- amorphous Ag-Se (49 at.% Se, balance Ag): ML-r2SCAN+rVV10 (remark: a learned potential made the glass) density 6.86 g/cm³
- amorphous Si-Ge-B-O (cation ratio Si:Ge:B = 38:32:30): ML-r2SCAN+rVV10 (remark: a learned potential made the glass) density 2.63 g/cm³
- amorphous Al-Hf-Y-O (cation ratio Al:Hf:Y = 43:31:26): ML-r2SCAN+rVV10 (remark: a learned potential made the glass) density 5.98 g/cm³
- amorphous Al91Cr9 oxide: ML-r2SCAN+rVV10 (remark: a learned potential made the glass) density 3.39 g/cm³
- amorphous Y-Mg-B (31 at.% Mg and 17 at.% B, balance Y): ML-r2SCAN (remark: a learned potential made the glass) density 3.66 g/cm³
- amorphous Co-B-Zr (18 at.% B and 10 at.% Zr, balance Co): ML-r2SCAN (remark: a learned potential made the glass) density 8.12 g/cm³
- amorphous Si26.3Hf12.4O29.4N31.9: ML-r2SCAN+rVV10 (remark: a learned potential made the glass) density 5.16 g/cm³
- amorphous Pb61Lu34Fe5 oxynitride with 43% N: ML-r2SCAN+rVV10 (remark: a learned potential made the glass) density 8.34 g/cm³
- amorphous La89Mo11 oxide: ML-r2SCAN+rVV10 (remark: a learned potential made the glass) density 6.19 g/cm³
- amorphous Zr49Ni40Hf11 oxide: ML-r2SCAN+rVV10 (remark: a learned potential made the glass) density 6.19 g/cm³
- amorphous C90Hf10 oxide: ML-r2SCAN+rVV10 (remark: a learned potential made the glass) density 3.47 g/cm³
- amorphous Ti34Ir26B25Hf15 oxide: ML-r2SCAN+rVV10 (remark: a learned potential made the glass) density 5.80 g/cm³
- amorphous Fe-B-Si (20 at.% B and 15 at.% Si, balance Fe): ML-r2SCAN (remark: a learned potential made the glass) density 6.78 g/cm³
- amorphous Al47Ba28Hf16Nb9 oxide: ML-r2SCAN+rVV10 (remark: a learned potential made the glass) density 4.95 g/cm³
- amorphous Co-Si-Nb (23 at.% Si and 9 at.% Nb, balance Co): ML-r2SCAN (remark: a learned potential made the glass) density 7.90 g/cm³
- amorphous Zr-Nb-O (cation ratio Zr:Nb = 58:42): ML-r2SCAN+rVV10 (remark: a learned potential made the glass) density 5.12 g/cm³
- amorphous Al86Ta10Nb4 oxide: ML-r2SCAN+rVV10 (remark: a learned potential made the glass) density 4.03 g/cm³
- amorphous S41Zn27In19Al13 oxide: ML-r2SCAN+rVV10 (remark: a learned potential made the glass) density 4.08 g/cm³
- amorphous Hf44Si36Ti15Zr5 oxide: ML-r2SCAN+rVV10 (remark: a learned potential made the glass) density 5.71 g/cm³
- amorphous Hf43Ni36Si21 oxide: ML-r2SCAN+rVV10 (remark: a learned potential made the glass) density 6.89 g/cm³
- amorphous Ge56Se42Te2: ML-r2SCAN+rVV10 (remark: a learned potential made the glass) density 4.88 g/cm³
- amorphous Si-Y-Hf-O (cation ratio Si:Y:Hf = 59:37:4): ML-r2SCAN+rVV10 (remark: a learned potential made the glass) density 3.76 g/cm³
- amorphous Li-B-Si-O (cation ratio Li:B:Si = 43:33:24): ML-r2SCAN+rVV10 (remark: a learned potential made the glass) density 2.25 g/cm³
- amorphous La-Si-O (cation ratio La:Si = 53:47): ML-r2SCAN+rVV10 (remark: a learned potential made the glass) density 4.79 g/cm³